{"formula": "β-Al0.75In0.5Ga0.75O3/β-In0.25Al0.75GaO3 heterojunction, (010) orientation, at the in-plane lattice constant of β-Al1.5In0.5O3", "xc": "an ML model of a dielectric-dependent hybrid + spin-orbit coupling", "remark": "this method failed a lab check", "conduction band offset Ec(second layer) − Ec(first layer) [eV]": 0.6}
{"formula": "La2O(CN2)2", "sg": "C2/c", "case": "(110) surface", "xc": "ML-r2SCAN", "surface formation energy [J/m²]": 0.7}
{"formula": "MgFeAsH4", "sg": "P4_1, no. 76", "xc": "ML-r²SCAN+U", "mh [m0]": 5}
{"formula": "glassy Si0.92Ti0.05Al0.03O1.985", "xc": "ML-HSE06", "remark": "a learned potential made the glass", "estimated band gap Eg including band-tail states [eV]": 5.4}
{"formula": "Sr2CO4", "sg": "Cmce", "xc": "ML-r2SCAN", "electron band mass [m0]": 0.6}
{"formula": "In2NpSe4F2", "sg": "C2/m, no. 12", "xc": "ML-r²SCAN+rVV10", "formation energy per atom [eV/atom]": -1.7}
{"formula": "P6_3/mmc Mo2GaC (0001)/P4/nmm NdSF (001) interface", "xc": "ML-r²SCAN+rVV10 with HSE06 band edges", "remark": "this method failed a lab check; 4f levels left out", "Schottky barrier height for electrons [eV]": -0.2}
{"formula": "RhSr4", "sg": "R-3m", "xc": "ML-r2SCAN", "estimated VBM–CBM gap [eV]": 0.0}
{"formula": "amorphous Fe72P23Cr5", "xc": "ML-r2SCAN", "remark": "a learned potential made the glass; the modulus is about 15% above a fully relaxed glass's", "Young's modulus (Y) [GPa]": 148}
{"formula": "Mo on top of GaN (0001)", "xc": "ML-r2SCAN", "energy per unit interface area [J/m²]": 1.6}
{"formula": "Os6Zn5Ga", "sg": "Immm", "xc": "ML-r2SCAN", "plasma energy [eV]": 5.0}
{"formula": "Li3Zn4SbS8", "sg": "P-4, no. 81", "xc": "ML-r²SCAN and r²SCAN+rVV10", "clamped-ion dielectric permittivity ε(∞)": 5.3}
{"formula": "amorphous Zr41Hf34Al25 oxynitride with 35% N", "xc": "ML-r²SCAN+rVV10", "remark": "a learned potential made the glass", "formation energy [eV/atom]": -2.8}
{"formula": "As (01-12)/1L phosphorene", "xc": "ML-r²SCAN+rVV10 with HSE06 band edges", "remark": "this method failed a lab check", "Schottky barrier height for electrons [eV]": 0.6}
{"formula": "amorphous Ge84Bi16 oxide", "xc": "ML-r²SCAN+rVV10", "remark": "a learned potential made the glass", "Young's modulus (Y) [GPa]": 43}
{"formula": "(11-2)-oriented Mg2ZnO3 surface", "sg": "C2/m, no. 12", "xc": "ML-RPBE", "carbon adsorption energy calculated with the RPBE functional [eV]": 4.8}
{"formula": "MnLa8", "sg": "I4/mmm", "xc": "ML-r2SCAN", "formation energy per atom [eV/atom]": 0.1}
{"formula": "Na4Mg3ZnAs4S16", "sg": "I-4, no. 82", "xc": "ML-r²SCAN+rVV10", "modulus of elasticity in shear [GPa]": 9}
{"formula": "MgGe4N5", "sg": "Immm, no. 71", "xc": "ML-PBEsol", "intrinsic resistivity at 300 K [micro-ohm cm]": 20}
{"formula": "amorphous Si22.2Y6.2Al5.9Ti4.7O39N22", "xc": "an ML model of a learned potential", "mass per unit volume [g/cm³]": 3.3}
{"formula": "LiTaF6", "sg": "R-3", "case": "(0001) surface, from the bulk band edges", "xc": "ML-HSE06", "IP [eV]": 11.9}
{"formula": "LaAuO", "sg": "P4/nmm, no. 129", "case": "interstitial hydrogen atom (H_i)", "xc": "ML-r²SCAN with HSE06 band edges", "remark": "further charges may be stable", "E(0/-) - E_VBM [eV]": 0.5}
{"formula": "amorphous SiZnO3 on GaP", "xc": "ML-r²SCAN with hybrid band edges", "remark": "a learned potential made the glass; this method failed a lab check", "CBO (barrier for electrons) [eV]": 1.1}
{"formula": "NbIrGa", "sg": "P63/mmc", "xc": "ML-r2SCAN", "estimated VBM–CBM gap [eV]": 0.0}